crystal, space group, theory, ρ(300 K) [μΩ-cm]
LaAg2Al5, Immm, ML-r2SCAN, 16.6
trigonal LiCo3SiC2, P-3m1, ML-PBEsol, 26.9
trigonal Sc2CoCuSn2, P3m1, ML-r2SCAN, 60
orthorhombic Sc10Zn5GaRh, Cmmm, ML-r2SCAN, 103
orthorhombic Hf2MgAl4In2, Cmmm, ML-r2SCAN, 14.9
trigonal Zr2CH2, P-3m1, ML-r2SCAN, 10.5
hexagonal BaCuSn, P63/mmc, ML-r2SCAN, 47
orthorhombic Hf4Zr3In, Immm, ML-PBEsol, 77
hexagonal Pa9Ti3Ge10, P6/mmm, ML-r2SCAN, 118
orthorhombic Tb2AlGe3, Pnma, ML-r2SCAN, 57
ScTaZr2, R-3m, ML-PBEsol, 68
trigonal Er6ON2, P-31m, ML-r2SCAN, 78
orthorhombic CaTa39Ga2, Pmmn, ML-r2SCAN, 88
ScPdAs, P-62m, ML-PBEsol + SOC, 68
NdMnCo5Ge4, Amm2, ML-r2SCAN, 73
orthorhombic Ca4Zn3Ga5Ag2, Cmcm, ML-PBEsol + SOC, 33.7
hexagonal HfReSi, P-62m, ML-r2SCAN, 46.0
monoclinic Ca4Y2Mn3Al9, C2/m, ML-r2SCAN, 84
monoclinic Pt3Se2, P21/m, ML-PBEsol, 26.1
Chevrel-phase KMo6S8, -, ML-r2SCAN, 272
rhombohedral LaIrSi3, R-3m, ML-r2SCAN, 31.9
hexagonal CsRb2, P63/mmc, ML-r2SCAN, 15.8
HfTaC2, P63/mmc, ML-r2SCAN, 35.1
hexagonal BaZn5, P6/mmm, ML-r2SCAN, 30.7